Task: estimate the ML-r2SCAN result for glassy Si0.55Al0.45O0.96N0.54 (remark: a learned potential made the glass).
Answer: estimated electronic gap counting tail states 3.52 eV

Q: What does ML-r2SCAN+D3 give for glassy Te69Ge13Sb12S6 (remark: a learned potential made the glass)?
A: The estimated band gap Eg excluding band-tail states is 0.96 eV.